Surrogate-model predictions

When the F-on-N substitution in the first coordination shell of interstitial Ga in hexagonal GaN is calculated with estimated HSE06 (remark: shallow levels aren't counted), the transition level above valence band (+5/+3) is 0.61 eV.